Surrogate-model predictions.

When Tl2YScSe4 in Pc is calculated with ML-r2SCAN+rVV10, the effective mass of holes is 0.42 m0.
We ran ML-r2SCAN+U+rVV10 on Cl$_{6}$CsGeV in P312 and found that its effective mass of holes is 5.3 m0.
We ran ML-r2SCAN+rVV10 on ordered W$_{0.25}$Mo$_{0.75}$SSe in P3m1 and found that its effective mass of holes is 1.11 m0.
We ran ML-r2SCAN+rVV10 on the rubidium gold bromide Rb$_{2}$AuBr$_{4}$ in P4/mmm and found that its effective mass of holes is 3.5 m0.
We ran ML-DFT-r2SCAN on the lead rhodium sulfide Pb$_{3}$Rh$_{2}$S$_{3}$ in R$\bar{3}$ and found that its effective mass of holes is 0.263 m0.
When AuF$_{48}$KPd$_{7}$Zn$_{7}$ in R3 is calculated with ML-DFT-r2SCAN, the effective mass of holes is 16.1 m0.
We ran ML-r2SCAN+rVV10 on Br$_{6}$CsTeTl in P312 and found that its effective mass of holes is 11.1 m0.
We ran ML-r2SCAN+U+rVV10 on the thallium manganese bromide Tl$_{6}$MnBr$_{8}$ in Fm$\bar{3}$m and found that its effective mass of holes is 0.59 m0.